TlLaSe2 (P-43m), interstitial Tl by ML-DD-RSH-CAM (remark: further charges may be stable) => transition level above valence band (+1/0) 1.71 eV
Na$_6$U$_2$CrO$_6$F$_{12}$ (Cm, No. 8) by ML-r²SCAN+rVV10 => hole mass 15.5 m_e
K(110) on TiO2-ended SrTiO3(001) (cubic perovskite structure) by ML-r²SCAN+rVV10 with HSE06 band edges => electron barrier -0.17 eV
orthorhombic Cu$_2$MgSiSe$_4$(110) on an orthorhombic RuAl$_2$(111) substrate by ML-r²SCAN+rVV10 with HSE06 band edges => valence offset (film less substrate) -1.47 eV
Ti$_2$NiZn (P4mm, No. 99) by ML-DFT-r2SCAN => bulk modulus 139 GPa
Cs$_6$Ge$_2$O$_7$ (P2$_1$/c, No. 14), migration of the oxygen interstitial, path: the easiest by ML-HSE06 on a learned potential's paths => migration barrier 0.88 eV
Zn$_4$Ta$_2$O$_9$(010) slab (P$\bar{1}$, No. 2) by ML-DFT-r2SCAN => ionization potential 6.75 eV
Ga$_3$B$_3$P$_4$N$_2$(010) slab (P$\bar{1}$, No. 2), from the bulk band edges by ML-DFT-r2SCAN => ionization potential 5.13 eV
interface of NaNbO$_3$ with PbSnO$_3$, (001) orientation, at the in-plane lattice constant of Ba$_{0.5}$Ca$_{0.5}$HfO$_3$ by an ML model of a dielectric-dependent hybrid + SOC (remark: this method failed a lab check) => electron barrier from the first layer into the second 0.36 eV
Be2TeSiP4 (I-4, tetragonal) by ML-DFT-r2SCAN => static permittivity 11.2
LaVTe$_2$S$_2$ (P2/c, No. 13) by ML-r²SCAN+rVV10 => shear modulus 13.9 GPa
ZrBeTeO$_6$ (C2/c, No. 15) by ML-r²SCAN+rVV10 => shear modulus 99 GPa
HfMg$_7$Ta$_{14}$Ti$_2$C$_{10}$ (P6$_3$/mmc, No. 194), neutral magnesium vacancy (VMg), magnesium-rich environment by ML-DFT-r2SCAN => defect formation energy 1.69 eV
amorphous 41.9ZrO$_2$–18.9La$_2$O$_3$–16.2Y$_2$O$_3$–23TiO$_2$ (mol%) by ML-r²SCAN+rVV10 (remark: a learned potential made the glass) => formation energy -3.71 eV/atom
ZnPbAs14 (Pnma) by ML-DFT-r2SCAN => hole mass 0.93 m_e
PtF$_4$(010) slab (Fdd2, No. 43), from the bulk band edges by ML-DFT-r2SCAN => ionization potential 9.85 eV
interface of LaAlO$_3$ with CaTiO$_3$, (001) orientation, at the in-plane lattice constant of La$_{0.5}$Y$_{0.5}$Al$_{0.25}$Sc$_{0.75}$O$_3$ by an ML model of a dielectric-dependent hybrid + SOC (remark: this method failed a lab check) => electron barrier from the first layer into the second -1.50 eV
AuMo–a-ZrO$_2$ interface by ML-DFT-r2SCAN (remark: a learned potential made the glass) => unrelaxed work of separation 1.28 J/m²
SrPt$_4$As$_6$ (C2/c, No. 15) by ML-DFT-HSE06 => estimated band gap 0.54 eV
a-SiO$_2$/(Tb,Nb)O$_x$/a-HfO$_2$ (Tb:Nb = 75:25 in the interlayer) by ML-DFT-r2SCAN (remark: a learned potential made the glass; this method failed a lab check; the HfO2 is largely crystalline) => threshold shift -0.285 V
interface between a-Hf$_{0.9}$B$_{0.1}$O$_{1.95}$ and 4H-SiC by ML-r²SCAN with hybrid band edges (remark: a learned potential made the glass; this method failed a lab check) => electron barrier 1.00 eV
HfZr2Se6 (P-3m1) by ML-DFT-r2SCAN => electronic permittivity 10.3
HgZnSeS(11$\bar{2}$6) slab (R3m, No. 160), from the bulk band edges by ML-DFT-HSE06 => ionization potential 5.92 eV
LiSr2Cu2 (Cmmm) by ML-DFT-r2SCAN => shear modulus 12.0 GPa
Na2SrO2 (P-3m1) by ML-DFT-r2SCAN => static permittivity 10.6
Tl$_2$BeCl$_4$ (Pnma, No. 62) by ML-r²SCAN+rVV10 => bulk modulus 22.1 GPa
Zn(0001)/Sr-ended SrZrO$_3$(101) stack by ML-r²SCAN+rVV10 with HSE06 band edges => electron barrier 1.76 eV
AlCrSe$_3$ (P3m1, No. 156) by ML-r²SCAN+rVV10 => hole mass 1.33 m_e
a-Ti$_{75}$N$_{16}$Zn$_9$ by ML-DFT-r2SCAN (remark: a learned potential made the glass) => formation energy -0.53 eV/atom
GaMg–a-HfO$_2$ interface by ML-DFT-r2SCAN (remark: a learned potential made the glass) => unrelaxed work of separation 1.92 J/m²
Gd5Bi3 (P63/mcm) by ML-DFT-r2SCAN => shear modulus 32.8 GPa
Ta$_2$Rh$_5$ (C2/m, No. 12) by ML-DFT-r2SCAN => plasma frequency 3.68 eV